Machine-learning estimates, not calculations

ML-HSE06 hybrid DFT predicts that As on O's site next to a vacancy of Zn in wurtzite ZnO (P63mc) (remark: shallow levels aren't counted) has an ε(+1/-1) − E_v of 1.78 eV.
estimated HSE06 hybrid DFT predicts that the complex formed by a nickel-on-germanium substitution and an aluminum-on-germanium substitution (NiGe–AlGe) in alpha-quartz GeO₂ (P3₁21, No. 152) (remark: shallow levels aren't counted) has an ε(+1/0) − E_v of 0.74 eV.
surrogate HSE06 hybrid DFT predicts that interstitial Be next to interstitial Cl in rutile TiO2 (P42/mnm) (remark: shallow levels aren't counted) has an ε(+2/+1) − E_v of 2.64 eV.
ML-estimated HSE06 hybrid DFT predicts that the complex formed by carbon in an interstitial position and a germanium-on-magnesium substitution (Cᵢ–Ge_Mg) in rock-salt MgO (remark: shallow levels aren't counted) has an ε(+3/+2) − E_v of 1.99 eV.
surrogate HSE06 hybrid DFT predicts that the complex formed by a zirconium-on-oxygen antisite and a gallium-on-zirconium substitution (ZrO–GaZr) in m-ZrO₂ (remark: shallow levels aren't counted) has an ε(+1/0) − E_v of 3.94 eV.
surrogate HSE06 hybrid DFT predicts that the complex formed by a gallium self-interstitial and cobalt in an interstitial position (Gaᵢ–Coᵢ) in α-GaN (remark: shallow levels aren't counted) has an ε(+4/+2) − E_v of 1.4 eV.
surrogate HSE06 hybrid DFT predicts that the complex formed by a titanium-on-tungsten substitution and a cadmium-on-tungsten substitution (TiW–CdW) in 2H-WSe₂ (remark: shallow levels aren't counted) has an ε(-2/-3) − E_v of 1.26 eV.
ML-estimated HSE06 hybrid DFT gives the complex formed by beryllium in an interstitial position and an iodine-on-oxygen substitution (Beᵢ–I_O) in polar orthorhombic HfO₂ (Pca2₁, No. 29) (remark: shallow levels aren't counted) an ε(+3/+1) − E_v of 4.04 eV.
ML-HSE06 hybrid DFT predicts that a vacancy of Si next to interstitial Ni in ZrSiO4 (I41/amd) (remark: shallow levels aren't counted) has an ε(-1/-2) − E_v of 2.84 eV.
ML-estimated HSE06 hybrid DFT predicts that vanadium (V, which isn't a vacancy) on Si's site next to interstitial Ni in diamond cubic Si (Fd-3m) (remark: shallow levels aren't counted) has an ε(0/-1) − E_v of 1.03 eV.
ML-predicted HSE06 hybrid DFT predicts that the complex formed by a potassium-on-silicon substitution and a boron-on-silicon substitution (KSi–BSi) in 4H-SiC (remark: shallow levels aren't counted) has an ε(-3/-4) − E_v of 2.88 eV.
ML-HSE06 hybrid DFT predicts that the complex formed by a tin-on-yttrium substitution and a silicon-on-yttrium substitution (SnY–SiY) in cubic Y₂O₃ (remark: shallow levels aren't counted) has an ε(-3/-4) − E_v of 5.62 eV.
ML-predicted HSE06 hybrid DFT predicts that Li on Ga's site next to interstitial F in β-Ga2O3 (C2/m) (remark: shallow levels aren't counted) has an ε(0/-1) − E_v of 1.49 eV.
surrogate HSE06 hybrid DFT predicts that the complex formed by nickel in an interstitial position and a carbon-on-nitrogen substitution (Niᵢ–C_N) in hexagonal BN (remark: shallow levels aren't counted) has an ε(0/-1) − E_v of 4.06 eV.
ML-predicted HSE06 hybrid DFT predicts that the complex formed by copper in an interstitial position and a vacant aluminum site (Cuᵢ–Va_Al) in alpha-Al₂O₃ (remark: shallow levels aren't counted) has an ε(+1/0) − E_v of 1.1 eV.
ML-estimated HSE06 hybrid DFT gives Si on Al's site next to interstitial Be in wurtzite AlN (P63mc) (remark: shallow levels aren't counted) an ε(+1/-1) − E_v of 5.02 eV.
surrogate HSE06 hybrid DFT predicts that the complex formed by chlorine in an interstitial position and a vacant phosphorus site (Clᵢ–Va_P) in zinc-blende InP (F4̄3m, No. 216) (remark: shallow levels aren't counted) has an ε(+2/0) − E_v of 0.63 eV.
ML-predicted HSE06 hybrid DFT predicts that the complex formed by hydrogen in an interstitial position and a fluorine-on-antimony substitution (Hᵢ–F_Sb) in zinc-blende GaSb (remark: shallow levels aren't counted) has an ε(+1/-1) − E_v of 0.53 eV.
estimated HSE06 hybrid DFT gives the complex formed by a lutetium-on-silicon substitution and an arsenic-on-silicon substitution (LuSi–AsSi) in beta-Si₃N₄ (P6₃/m, No. 176) (remark: shallow levels aren't counted) an ε(+1/0) − E_v of 0.39 eV.
ML-HSE06 hybrid DFT predicts that the complex formed by fluorine in an interstitial position and a tin-on-silicon substitution (Fᵢ–Sn_Si) in zinc-blende Si₀.₅Ge₀.₅ (F4̄3m, No. 216) (modeled as an ordered alloy) (remark: shallow levels aren't counted) has an ε(+1/-1) − E_v of 0.34 eV.
surrogate HSE06 hybrid DFT gives the complex formed by a molybdenum-on-silicon substitution and a gallium-on-oxygen substitution (MoSi–GaO) in sinoite (Si₂N₂O) (remark: shallow levels aren't counted) an ε(+4/+3) − E_v of 0.18 eV.
estimated HSE06 hybrid DFT gives Be on Al's site next to Sr on La's site in rhombohedral LaAlO3 (R-3c) (remark: shallow levels aren't counted) an ε(0/-1) − E_v of 0.83 eV.
ML-estimated HSE06 hybrid DFT predicts that the complex formed by a silicon-on-zirconium substitution and a sodium-on-hafnium substitution (SiZr–NaHf) in ordered Hf₀.₅Zr₀.₅O₂ (Pc, No. 7) (modeled as an ordered alloy) (remark: shallow levels aren't counted) has an ε(-1/-3) − E_v of 1.77 eV.
ML-predicted HSE06 hybrid DFT gives the complex formed by carbon in an interstitial position and an iron-on-indium substitution (Cᵢ–Fe_In) in bixbyite In₂O₃ (Ia3̄, No. 206) (remark: shallow levels aren't counted) an ε(+3/+1) − E_v of 2.14 eV.